Read every value below as a machine-learned estimate of what the stated method would give, not as a calculation or measurement. Some random noise has been added.

Property: binding energy (drop in energy from two distant neutral defects to one neutral pair); system: GeO2 (P3121) with substitutional Co on the Ge site sitting right next to the V_O defect; surrogate HSE06 value: 2.71 eV.
[surrogate HSE06] The defect-pair binding energy for the product of a single Cr interstitial falling into an empty O lattice site in Al2O3 (R-3c) (remark: all defects neutral) is about 3.9 eV.
What does surrogate HSE06 give for the neutral complex binding energy of As substituting for S and an interstitial Co atom on neighbouring sites in ZnS? 3.61 eV.
The short answer is that the surrogate HSE06 defect-pair binding energy (all species neutral, positive for attraction) for the first-neighbour pair formed by Li occupying one In site and a single H interstitial in zinc-blende InP is 2.04 eV.
For the nearest-neighbour configuration of the Cd_Zn substitutional defect and substitutional Br on the O site in wurtzite ZnO, the surrogate HSE06 binding energy (drop in energy from two distant neutral defects to one neutral pair) is 0.79 eV.
Applied to the nearest-neighbour pair of the Ba_B substitutional defect and one Li atom in an interstitial position in BAs (F-43m), surrogate HSE06 gives the defect binding energy (pair and separate parts all uncharged, positive means bound) as 2.0 eV.
Next is one Fe atom in an interstitial position and Mn on the Zn sublattice on neighbouring sites in zinc-blende ZnS, where surrogate HSE06 puts the association energy (energy released on pairing, with all species neutral) at 2.1 eV.
For the neutral-pair binding energy of Ag at a site normally held by Si directly beside one Mo atom in place of a host Si atom in 3C-SiC, surrogate HSE06 yields 0.9 eV.
The surrogate HSE06 data give the defect-defect binding energy for a single Ni atom replacing Si as a nearest neighbour of interstitial Mo in hafnon, HfSiO4 (remark: all defects neutral) as 7.91 eV.
Property: association energy (energy released on pairing, with all species neutral); system: a single S interstitial paired with As substituting for P at nearest-neighbour distance in GaP; surrogate HSE06 value: 0.4 eV.
Estimated defect-pair binding energy for substitutional Ag on the Si site adjacent to N at a site normally held by O in zircon, ZrSiO4 (remark: all defects neutral) (surrogate HSE06): about 0.80 eV.
Property: defect-pair binding energy; system: the nearest-neighbour pair of C occupying one Al site and the O monovacancy in rhombohedral LaAlO3 (remark: all defects neutral); surrogate HSE06 value: 1.6 eV.
The surrogate HSE06 number for the neutral binding energy (referenced to the two isolated neutral defects, positive if pairing is favoured) of Cu substituting for Sn and Se at a site normally held by O on neighbouring sites in rutile SnO2 is 1.7 eV.
Result for a defect pair in wurtzite GaN with the H-on-N substitution next to the Ni-on-Ga substitution (remark: all defects neutral), surrogate HSE06 level, defect-defect binding energy: about 1.9 eV.
The surrogate HSE06 prediction for the pair binding energy of Se occupying one O site immediately neighbouring a single Te atom replacing O in bixbyite Y2O3 (remark: all defects neutral) is 0.10 eV.
For the nearest-neighbour configuration of Sb occupying one N site and an interstitial Co atom in bulk hexagonal BN, the surrogate HSE06 neutral-pair binding energy is 1.6 eV.
The value we adopt for the surrogate HSE06 neutral-pair binding energy (positive when the pair is more stable than its separate neutral parts) of a defect pair in Ga2O3 with the Hf interstitial next to a single Co interstitial is about -0.1 eV.
